Note: every value here is a machine-learned estimate of the named method's result; none was calculated or measured. Some random noise has been added.

Based on estimated HSE06, the neutral-pair binding energy for La2O3 (P-3m1) with an interstitial Cu atom sitting right next to H substituting for O is estimated at 2.8 eV.
Method: estimated HSE06; property: pair binding energy; structure: one Zr atom in place of a host Ge atom in the first coordination shell of the Mn_Si substitutional defect in SiGe (F-43m) (remark: all defects neutral); value: 1.8 eV.
In estimated HSE06, the binding energy associated with a complex of substitutional Be and one C atom in place of a host Ge atom at nearest-neighbour separation in Ge (remark: all defects neutral) is -0.03 eV.
As for a single Ti interstitial in the first coordination shell of a single Pt atom replacing Ge in germanium, the binding energy (separated minus paired, all defects neutral) with estimated HSE06 comes out at about 2.1 eV.
The estimated r2SCAN result for the solute segregation energy (energy with the dopant at its preferred interface site less that with it in the semiconductor) of one Ni atom in an interstitial position at the Si(111) face beneath a layer of BaGe (remark: an idealized interface) is -0.9 eV.
Based on estimated HSE06, the pairwise binding energy for a pair of adjacent defects in GaAs (F-43m) comprising W occupying one Ga site and B at an interstitial site (remark: all defects neutral) is estimated at about 1.8 eV.
